Gd3V2Ag3Te6Se3 (R-3m) / ML-r2SCAN+rVV10 / second-order elastic constant C11: 86 GPa
Mn2Cu5Au5 (C2/m) / ML-r²SCAN / second-order elastic constant C11: 195 GPa
TlCrO4F (I4/m) / ML-r²SCAN / second-order elastic constant C11: 71 GPa
YSc2N3 (Fm-3m) / ML-r²SCAN / second-order elastic constant C11: 392 GPa
Y4IrGa3 (Pmm2) / ML-r²SCAN / second-order elastic constant C11: 102 GPa
Li3B9AsP2H33 (P3_121) / ML-r2SCAN+rVV10 / second-order elastic constant C11: 20 GPa
Mo4H14Br4Ti2Tl (R3c) / ML-r2SCAN+rVV10 / second-order elastic constant C11: 69 GPa
Ba3Ho2O6 (I4/mmm) / ML-r²SCAN / second-order elastic constant C11: 150 GPa
Lu2TaAs (Cmcm) / ML-r²SCAN / second-order elastic constant C11: 163 GPa
AuGeSeS2 (C2/m) / ML-r2SCAN+rVV10 / second-order elastic constant C11: 41 GPa
ordered Sn0.25Si0.75Te (Pmmm) / ML-r2SCAN+rVV10 / second-order elastic constant C11: 113 GPa
Fe2Ni4CrGa (P4/mmm) / ML-r²SCAN / second-order elastic constant C11: 282 GPa
Sr9Sc3Ga2Se6S2 (R-3m) / ML-r²SCAN / second-order elastic constant C11: 86 GPa
Hf2TaAuC (P4/mmm) / ML-r²SCAN / second-order elastic constant C11: 395 GPa
Cu9Te4As8 (Imma) / ML-r²SCAN / second-order elastic constant C11: 110 GPa
GeSb3 (P-43m) / ML-r2SCAN+rVV10 / second-order elastic constant C11: 76 GPa